ML estimates (not simulated directly).

triclinic Sc4Al4O11 in P1 was studied in ML-r²SCAN, where its estimated VBM–CBM gap equals 1.71 eV.

Within ML-r²SCAN, a dilute Ti solute in cubic elemental rhodium in Fm-3m is found to have a solution energy E_sol (elemental solute reference) of -2.68 eV.

Within ML-r²SCAN, the (21-31) surface of Ru3IrCuGe3 in R3 is found to have a specific surface energy of 1.90 J/m^2.

Within ML-r2SCAN+rVV10, a TiAl3(101)/Mg2Ge(111) junction (remark: this method failed a lab check) is found to have a work of interfacial separation of 1.52 J/m^2.

Within ML-r2SCAN+rVV10 with HSE06 band edges, NdN(100) with a WO3(001) overlayer (remark: 4f levels left out) is found to have a band offset VBM(WO3) − VBM(NdN) of -2.02 eV.

Interstitial Co in SnGe7Te8 in R3m was studied in an ML model of the study of a defect (r2SCAN+rVV10, against HSE06's band edges) (remark: further charges may be stable), where its defect formation energy at mid-gap under the most favorable growth conditions equals 1.93 eV.

Within ML-r2SCAN+rVV10 with HSE06 band edges, DyNiSb(110) with a RbTmS2(0001) overlayer (remark: 4f levels left out) is found to have a band offset VBM(RbTmS2) − VBM(DyNiSb) of -0.13 eV.

Within ML-r²SCAN, ZrCr2/SiGe(001) is found to have an interfacial energy of -0.19 J/m^2.

Within ML-r2SCAN+rVV10, tetragonal H20C13SeO3 in P4122 is found to have an estimated VBM–CBM gap of 4.28 eV.

Within ML-r2SCAN+rVV10 with HSE06 band edges, the TiAl(101)/BaF2(111) interface is found to have an E_c − E_F at the interface of 2.25 eV.

Within ML-HSE06, Na2PbSc4Si8O24 in C2/m is found to have an estimated VBM–CBM gap of 5.84 eV.

A Sb dopant on an O site (Sb_O) in rhombohedral lead hafnium oxide in R3c was studied in ML-HSE06 (remark: further charges may be stable), where its transition level ε(0/-1) measured from the VBM equals 2.30 eV.

The (100) surface of Mn2PC3S12 in C2/c was studied in ML-r²SCAN, where its ionisation energy equals 5.73 eV.

monoclinic LaMoBO6 in P21 was studied in ML-r²SCAN (remark: without LO-TO splitting), where its ω_max(Γ) equals 1337 cm⁻¹.

Pd and Cr on each other's sites in monoclinic PdCr3Si4 in Cm (charge: 0) was studied in ML-r²SCAN, where its formation energy of a close antisite pair equals 0.45 eV.

Within ML-r2SCAN+rVV10, the Al3Sc(111)/V2C(111) interface (remark: this method failed a lab check) is found to have a work of separation (WoS) of 3.05 J/m^2.